Predictions of a model fitted to DFT:

| Formula | Method | Density (d) [g/cc] |
|---|---|---|
| amorphous La2O3–SiO2–MgO (35.1 mol% La2O3, 47.3 mol% SiO2, 17.6 mol% MgO) | an ML model of a learned potential | 4.85 |
| amorphous Si0.69Y0.31O1.61N0.16 | an ML model of a learned potential | 3.26 |
| amorphous Si0.63Ta0.37O1.26N0.62 | an ML model of a learned potential | 4.60 |
| amorphous SiO2-La2O3 (molar ratio 87:13) | an ML model of a learned potential | 3.17 |
| amorphous Si63Al19Y18 oxynitride with 6% N | an ML model of a learned potential | 2.92 |
| amorphous Sb95Ta5 oxynitride with 6% N | an ML model of a learned potential | 4.94 |
| amorphous Si60Al27Ti13 oxynitride with 30% N | an ML model of a learned potential | 2.77 |
| amorphous Si70Al21Ti9 oxide | an ML model of a learned potential | 2.31 |
| amorphous Ge0.79La0.09Y0.06Ti0.06O1.78N0.09 | an ML model of a learned potential | 3.93 |
| amorphous Te55S24As13Si8 | an ML model of a learned potential | 4.57 |
| amorphous Se56Sb37Ge7 | an ML model of a learned potential | 5.07 |
| amorphous Se39Te34Si18Ge9 | an ML model of a learned potential | 4.08 |